# Learned estimates of DFT results for real and hypothetical materials (not calculations)

We ran ML-r²SCAN+D4 on Re3TcTe2Se6 (space group I-4) and found that its shear modulus is 31.2 GPa.

We ran ML-DFT-r2SCAN on ordered CaSn0.5Si0.5As2 (space group I-4) and found that its shear modulus is 10.3 GPa.

We ran ML-r²SCAN+rVV10 on ordered K0.5Na0.5AsSe2 (space group Cmm2) and found that its shear modulus is 9.6 GPa.

We ran ML-DFT-r2SCAN on Sc8CoAl3 (space group P63mc) and found that its shear modulus is 44.4 GPa.

We ran ML-DFT-r2SCAN on Ba4IrO6 (space group P21) and found that its shear modulus is 33.2 GPa.

We ran ML-DFT-r2SCAN on Hf4Sc2AsN2 (space group P42/nmc) and found that its shear modulus is 84 GPa.

When Zn2NbSn3 (space group P2/m) is calculated with ML-DFT-r2SCAN, the shear modulus is 43.0 GPa.

We ran ML-DFT-PBEsol on Nb42Al2Sb7Rh7Au13 (space group Pmm2) and found that its shear modulus is 76 GPa.

We ran ML-r²SCAN+rVV10 on SrAg4Ga2 (space group Cmmm) and found that its shear modulus is 27.9 GPa.

We ran ML-DFT-r2SCAN on Cu3Nb4O12 (space group Im-3) and found that its shear modulus is 98 GPa.

We ran ML-r²SCAN+rVV10 on SrLa5Se8 (space group I-4) and found that its shear modulus is 31.6 GPa.

We ran ML-DFT-r2SCAN on Nb6GaSn (space group Amm2) and found that its shear modulus is 63 GPa.

When AgBi24Sb7Se48 (space group Cm) is calculated with ML-r²SCAN+rVV10, the shear modulus is 12.8 GPa.

When Ca2La4In2Se2S9 (space group P-1) is calculated with ML-r²SCAN+rVV10, the shear modulus is 30.0 GPa.

We ran ML-DFT-r2SCAN on Ti4LiSc (space group Cmmm) and found that its shear modulus is 37.4 GPa.

We ran ML-DFT-r2SCAN on Sr2Au4GaSi3 (space group P-4m2) and found that its shear modulus is 38.3 GPa.

We ran ML-DFT-r2SCAN on BiPO4 (space group P21/c) and found that its shear modulus is 49.0 GPa.

We ran ML-DFT-r2SCAN on CoPdAs4 (space group P21/c) and found that its shear modulus is 74 GPa.

We ran ML-DFT-r2SCAN on Sr2CaMg4 (space group I4/mmm) and found that its shear modulus is 12.6 GPa.

When Li27Ta4Cr4N17 (space group I-43m) is calculated with ML-DFT-r2SCAN, the shear modulus is 72 GPa.

When Li2Mg3Si2 (space group R3m) is calculated with ML-DFT-r2SCAN, the shear modulus is 42.1 GPa.

When Pt3Cu2In (space group Cmmm) is calculated with ML-DFT-r2SCAN, the shear modulus is 64 GPa.

When Y3AsSe2 (space group Immm) is calculated with ML-DFT-PBEsol, the shear modulus is 48.2 GPa.

We ran ML-DFT-r2SCAN on Al5Ga4Fe3NiSb3Pt2 (space group P3m1) and found that its shear modulus is 52 GPa.